Neural-network predictions for known or invented materials (not calculations).

Calculations on Mn3 Na5 O10 Sb2 (space group P1, no. 1) with ML-r2SCAN+U, with PBEsol+U's ε∞ yield a low-frequency dielectric constant of 15.3.

Calculations on a La2Ni3/diamond(110) Schottky junction with ML-r2SCAN with HSE06 band edges (remark: this method failed a lab check) yield an n-type Schottky barrier of 4.11 eV.

With ML-r²SCAN, we obtain for Ca33 Ge1 Mn4 O38 (space group R3, no. 146) an incompressibility of 118 GPa.

Calculations on a (1 1 1)-oriented surface of sodium platinum silver germanide (Na3PtAg2Ge3) (space group Pnma, no. 62) with ML-r²SCAN yield a γ_surf of 0.60 J m-2.

Calculations on the (001) surface of Sc3Mg2Fe3 (space group P4/mmm) with ML-r²SCAN yield a γ_surf of 0.78 J m-2.

With ML-HSE06, we obtain for calcium platinum gallium oxide (CaPtGa2O5) (space group Pccn, no. 56) an optical dielectric constant of 4.10.

With ML-r2SCAN with HSE06 band edges, we obtain for a HfZn2/N-terminated diamond(001) Schottky junction (remark: this method failed a lab check) an n-type Schottky barrier of 3.41 eV.

Calculations on Sr5ZnS6 (space group C2/m) with ML-HSE06 yield a predicted band gap E_g of 3.33 eV.